Q: What does ML-r2SCAN give for MnWO₄ (P2₁/c, monoclinic)?
A: The effective mass of holes is 2.76 m0.

Q: What does ML-r2SCAN+rVV10 give for bilayer Fe2S5 (remark: this method failed a lab check)?
A: The interlayer separation energy is 0.524 J/m².

Q: What does ML-r2SCAN+rVV10 give for KMgH3 (Pm-3m)?
A: The me* is 0.37 m0.

Q: What does ML-r2SCAN give for a single copper impurity atom in B (Im3̄m, cubic)?
A: The solution energy E_sol (elemental solute reference) is 1.51 eV.

Task: estimate the ML-r2SCAN result for Hf₂Mg₂V₂InAu (Pmn2₁, orthorhombic).
Answer: bulk modulus K 96 GPa

Task: estimate the ML-r2SCAN result for the interface between Fe₃Zr and a-ZrO₂ (remark: a learned potential made the glass).
Answer: work per unit area to separate the interface without relaxation 3.42 J/m²

Task: estimate the ML-r2SCAN result for ScPd₄Rh₃ (R3̄m, rhombohedral).
Answer: shear modulus 72 GPa

Task: estimate the ML-r2SCAN result for the (101) face of V₅W₄Se₁₆ (Pmma, orthorhombic).
Answer: workfunction 5.07 eV

Task: estimate the ML model of a learned potential result for melt-quenched amorphous Si₁₁Ga₃Te₇₅Se₁₁.
Answer: density 5.09 g cm⁻³

Task: estimate the ML-r2SCAN+rVV10 with HSE06 band edges result for V(110) on ZnTiO3(10−14) (ilmenite structure).
Answer: Schottky barrier to the conduction band 0.96 eV

Q: What does ML-r2SCAN+rVV10 give for a film of P6₃/mmc V₂AlC(0001) on P4mm BaTiO₃(100) (remark: this method failed a lab check)?
A: The work of interfacial separation is 3.09 J/m².

Task: estimate the ML-r2SCAN with HSE06's shift result for amorphous Si42Co31Ga15Ti12 oxide (remark: a learned potential made the glass; this method failed a lab check).
Answer: predicted Tauc band gap 4.35 eV

Task: estimate the ML-r2SCAN+rVV10 result for a pair of Zr_Sb and Sb_Zr antisite defects in KZr₂SbSe₆ (P3̄1m, trigonal) (charge: 0).
Answer: energy required to interchange two atoms on nearby lattice sites 0.14 eV

Q: What does ML-HSE06+SOC give for AlAs/In0.875Ga0.125P on AlAs0.6875Sb0.3125(001) (remark: this method failed a lab check)?
A: The conduction-band edge of the second layer above that of the first layer is -0.30 eV.

Task: estimate the ML-r2SCAN+rVV10 result for the (103) face of As₃Au₃Se₄S₂ (I4/mmm, tetragonal).
Answer: γ_surf 0.27 J/m²

Q: What does ML-r2SCAN give for the interface between Os₃Mg and a-ZrO₂ (remark: a learned potential made the glass)?
A: The work per unit area to separate the interface without relaxation is 2.77 J/m².

Q: What does ML-r2SCAN+rVV10 with HSE06 band edges give for the F4̄3m ErNiSb(110)/Cmcm BaZnOS(001) heterojunction (remark: 4f levels left out)?
A: The valence-band edge of the film above that of the substrate is 2.02 eV.

Task: estimate the ML-r2SCAN result for La₃Ir₂In₃ (P6̄2m, hexagonal).
Answer: plasma frequency ωp 3.50 eV

Task: estimate the ML-r2SCAN result for CuGa₂Si₂ (R3̄m, rhombohedral).
Answer: bulk modulus K 88 GPa

Task: estimate the ML-r2SCAN result for Ca₃HgO₄ (I4/mmm, tetragonal) (temperature: 300).
Answer: r2SCAN-BTE orientationally averaged lattice thermal conductivity at room temperature in the isotopically pure limit 7.6 W/m·K

Task: estimate the ML-r2SCAN result for amorphous Cu50Hf25Ga25 (remark: a learned potential made the glass; the modulus is about 15% above a fully relaxed glass's).
Answer: modulus of elasticity 103 GPa

Q: What does ML-r2SCAN give for BaTl₃ (Pm3̄m, cubic)?
A: The bulk resistivity at room temperature is 34.2 μΩ-cm.

Task: estimate the ML-r2SCAN+rVV10 result for RbHgLaS3 (R-3).
Answer: effective mass of holes 2.28 m0

Task: estimate the ML-r2SCAN+rVV10 result for melt-quenched amorphous 47.1B₂O₃–52.9GeO₂ (mol%) (remark: a learned potential made the glass).
Answer: density 2.61 g cm⁻³

Task: estimate the ML-r2SCAN+rVV10 result for K₆In₃As₅ (Cmce, orthorhombic).
Answer: predicted electronic band gap 0.92 eV

Q: What does ML-r2SCAN+rVV10 give for the (114) surface of ZrRhIn2 (I4/mmm)?
A: The workfunction is 4.24 eV.

Task: estimate the ML-r2SCAN+rVV10 result for Ni₅Al₇ (C2/m, monoclinic).
Answer: shear modulus 88 GPa

Task: estimate the ML-r2SCAN with HSE06's shift result for melt-quenched amorphous Y₀.₄₂Hf₀.₃₃Zr₀.₂₅O₁.₁₁N₀.₄₅₃ (remark: a learned potential made the glass; this method failed a lab check).
Answer: predicted Tauc band gap 3.56 eV

Q: What does ML-r2SCAN+U give for Co₂ScVO₄ (P3̄m1, trigonal)?
A: The effective mass of holes is 5.3 m0.

Q: What does ML-r2SCAN+rVV10 give for MgGeN2 (P3m1)?
A: The predicted electronic band gap is 1.49 eV.

Task: estimate the ML-r2SCAN+rVV10 result for Cs₃Al₄CuPo₂S₆ (C2/c, monoclinic).
Answer: effective mass of holes 2.89 m0

Task: estimate the ML-r2SCAN result for melt-quenched amorphous 29.9Y₂O₃–46.8HfO₂–23.4ZrO₂ (mol%) (remark: a learned potential made the glass).
Answer: static dielectric constant ε0 20.1